Crystal & Symmetry & Functional & Electronic polarizability α$_e$ [Å³ per formula unit] \\
\hline
Ag2SnTe3 & Cmc21 & ML-r2SCAN and r2SCAN+rVV10 & 37.0 \\
orthorhombic AlInZnO$_4$ & #74 & ML-r2SCAN meta-GGA & 8.7 \\
rhombohedral IrLa$_3$O$_6$ & #148 & ML-HSE06 hybrid DFT & 19.9 \\
monoclinic BaC$_4$ONH$_7$Cl & #12 & ML-r2SCAN and r2SCAN+rVV10 & 15.9 \\
orthorhombic Rb$_2$O$_2$H$_2$SI$_4$ & #36 & ML-r2SCAN meta-GGA & 37.4 \\
BiSbF8 & P21/m & ML-HSE06 hybrid DFT & 11.1 \\
monoclinic C$_3$H$_5$N$_5$O$_3$Zn & #9 & ML-HSE06 hybrid DFT & 14.2 \\
triclinic CdCrV$_6$O$_{15}$ & #2 & ML-PBEsol+U & 42.0 \\
triclinic Ca$_2$SeO$_6$H$_2$ & #2 & ML-HSE06 hybrid DFT & 11.2 \\
cubic RuSr$_2$H$_6$ & #225 & ML-HSE06 hybrid DFT & 12.3 \\
monoclinic Ca(NH$_2$)$_2$ (calcium amide) & #14 & ML-r2SCAN meta-GGA & 5.88 \\
Cd2BaO3 & Imm2 & ML-HSE06 hybrid DFT & 13.1 \\